Task: estimate the ML-r2SCAN+rVV10 result for CsBa2US5 (Immm).
Answer: predicted band gap 1.24 eV

Task: estimate the ML-r2SCAN+rVV10 result for Rb2AlTl2Ir3Se8 (P21).
Answer: bulk modulus 33.3 GPa

Task: estimate the ML-r2SCAN result for the DyZrF7 (001) surface (P21).
Answer: surface energy 0.48 J/m²

Task: estimate the ML-r2SCAN+rVV10 result for GaSn3 (I-42d).
Answer: bulk modulus 47.1 GPa

Q: What does ML-r2SCAN give for BiCrB14 (Imma)?
A: The plasma frequency is 1.64 eV.

Task: estimate the ML-r2SCAN result for Ta in Ru at 500 K.
Answer: free energy of segregation to grain boundaries -0.26 eV

Task: estimate the ML-r2SCAN+rVV10 result for TiTa3S6 (Pmma).
Answer: predicted band gap 0.00 eV

Q: What does ML-r2SCAN give for the (110) surface of AlZr2TaO8 (I-42m)?
A: The surface energy is 1.39 J/m².